Properties predicted by machine learning for possibly hypothetical materials (not calculations):

At the ML-r²SCAN+U level, Sr2Pt3O8 [C2/m] (at 300 K) shows a percentage contribution of four-phonon processes to the scattering of heat-carrying phonons of 3.4. At the ML-r²SCAN level, cubic Y2WN4 [#227] (300 K) shows a percentage contribution of four-phonon processes to the scattering of heat-carrying phonons of 3.0. At the ML-r²SCAN level, orthorhombic LiZnSiO3(OH) [#19] (300 K) shows a percentage contribution of four-phonon processes to the scattering of heat-carrying phonons of 11. At the ML-r²SCAN+rVV10 level, tetragonal Zn6Mn2As2Te5 [#119] (300 K) shows a percentage contribution of four-phonon processes to the scattering of heat-carrying phonons of 15. According to ML-r²SCAN+rVV10, orthorhombic Bi2O(SeO3)2 [#32] (300 K) has a percentage contribution of four-phonon processes to the scattering of heat-carrying phonons of 16. According to ML-r²SCAN, rhombohedral AgBiS2 [#161] (300 K) has a percentage contribution of four-phonon processes to the scattering of heat-carrying phonons of 19. At the ML-r²SCAN level, tetragonal ordered Cs0.25Na0.75K3GeO4 [#87] (300 K) shows a percentage contribution of four-phonon processes to the scattering of heat-carrying phonons of 20. According to ML-r²SCAN+rVV10, SnGeSe2 [Cm] (at 300 K) has a percentage contribution of four-phonon processes to the scattering of heat-carrying phonons of 12. At the ML-r²SCAN level, monoclinic Ca4Si4GeB4 [#15] (300 K) shows a percentage contribution of four-phonon processes to the scattering of heat-carrying phonons of 7. According to ML-r²SCAN, orthorhombic NaCdSiO3(OH) [#19] (300 K) has a percentage contribution of four-phonon processes to the scattering of heat-carrying phonons of 14. According to ML-r²SCAN, Ba3Al2P4 [C2/c] (at 300 K) has a percentage contribution of four-phonon processes to the scattering of heat-carrying phonons of 7. According to ML-r²SCAN, rhombohedral AmCdB5O10 [#148] (300 K) has a percentage contribution of four-phonon processes to the scattering of heat-carrying phonons of 14. According to ML-r²SCAN, monoclinic HoNbO4 [#13] (300 K) has a percentage contribution of four-phonon processes to the scattering of heat-carrying phonons of 4.6. At the ML-r²SCAN+U level, triclinic AlSnO3 [#2] (300 K) shows a percentage contribution of four-phonon processes to the scattering of heat-carrying phonons of 4.3. At the ML-r²SCAN level, monoclinic Na5ScS4 [#12] (300 K) shows a percentage contribution of four-phonon processes to the scattering of heat-carrying phonons of 14. According to ML-r²SCAN, monoclinic Cs3AsO3S [#5] (300 K) has a percentage contribution of four-phonon processes to the scattering of heat-carrying phonons of 23. According to ML-r²SCAN, Rb2HPO4 [Cmc21] (at 300 K) has a percentage contribution of four-phonon processes to the scattering of heat-carrying phonons of 24. At the ML-r²SCAN+rVV10 level, K2FeGe2 [Cmcm] (at 300 K) shows a percentage contribution of four-phonon processes to the scattering of heat-carrying phonons of 13. According to ML-r²SCAN+rVV10, K5NaSr3GaSb5 [Ibam] (at 300 K) has a percentage contribution of four-phonon processes to the scattering of heat-carrying phonons of 9. According to ML-r²SCAN, monoclinic GeTaN3 [#11] (300 K) has a percentage contribution of four-phonon processes to the scattering of heat-carrying phonons of 3.8. At the ML-r²SCAN+rVV10 level, monoclinic YSbS3 [#11] (300 K) shows a percentage contribution of four-phonon processes to the scattering of heat-carrying phonons of 5.0. At the ML-r²SCAN level, rhombohedral Ca4La6Mg2O15 [#148] (300 K) shows a percentage contribution of four-phonon processes to the scattering of heat-carrying phonons of 14. According to ML-r²SCAN, rhombohedral Lu6WO12 [#148] (300 K) has a percentage contribution of four-phonon processes to the scattering of heat-carrying phonons of 9. At the ML-r²SCAN level, Bi2Zn(SO4)2(TeO3)2 [P-1] (at 300 K) shows a percentage contribution of four-phonon processes to the scattering of heat-carrying phonons of 21. According to ML-r²SCAN, monoclinic RbCrF7 [#11] (300 K) has a percentage contribution of four-phonon processes to the scattering of heat-carrying phonons of 26. At the ML-r²SCAN+U level, tetragonal MgZn2O3 [#139] (300 K) shows a percentage contribution of four-phonon processes to the scattering of heat-carrying phonons of 12. At the ML-r²SCAN+rVV10 level, monoclinic BaCuCrTe3 [#11] (300 K) shows a percentage contribution of four-phonon processes to the scattering of heat-carrying phonons of 8. According to ML-r²SCAN+U, trigonal FePtSbSe6 [#163] (300 K) has a percentage contribution of four-phonon processes to the scattering of heat-carrying phonons of 4.8. At the ML-r²SCAN+rVV10 level, rhombohedral Sn2NbSb(PO4)6 [#146] (300 K) shows a percentage contribution of four-phonon processes to the scattering of heat-carrying phonons of 35. According to ML-r²SCAN, Mg2Al2O5 [Pbam] (at 300 K) has a percentage contribution of four-phonon processes to the scattering of heat-carrying phonons of 4.5. According to ML-r²SCAN+U, Mn2CrSbPdO9 [I4/mmm] (at 300 K) has a percentage contribution of four-phonon processes to the scattering of heat-carrying phonons of 4.8. At the ML-r²SCAN level, rhombohedral Sb6HfO12 [#148] (300 K) shows a percentage contribution of four-phonon processes to the scattering of heat-carrying phonons of 12.